Read every value below as a machine-learned estimate of what the stated method would give, not as a calculation or measurement. Some random noise has been added.

For the Au(111)/WO3(001) (monoclinic tungsten trioxide structure) interface with 1.2e15 H atoms per square centimetre (remark: not checked against measurements), the separation energy per unit area (after relaxation, impurity kept on the side that minimizes the energy) expected from estimated r2SCAN is 0.1 J/m2.
For the relaxed work of separation for an interface holding H at a coverage of 0.41 ML between Nb(110) and rock salt-type NaCl(110) (remark: this method failed a lab check: a work of adhesion's change between two substrates), the estimated r2SCAN+rVV10 value is 0.8 J/m2.
Modelling the NiAl(110)/Ti2N(110) (anti-rutile structure) interface with 12.7 atoms/nm² of N (remark: not checked against measurements) with estimated r2SCAN, one finds that the impurity-modified work of separation is 1.58 J/m2.
For a system consisting of the interface between La(111) and Hf-ended aluminium diboride-type HfB2(0001) containing 3.9e14 atoms/cm² of S (remark: this method has passed no lab check, and failed one on pairs that react), the estimated r2SCAN+rVV10 relaxed interfacial work of separation is about 2.2 J/m².
For Sb(0001)/Hf-ended HfB2(0001) (aluminium diboride structure) with 6.9e14 atoms/cm² of S between film and substrate (remark: not checked against measurements), the work of separation (relaxed, with the impurity staying on whichever surface gives the lower energy) at the estimated r2SCAN level of theory is about 0.3 J/m2.
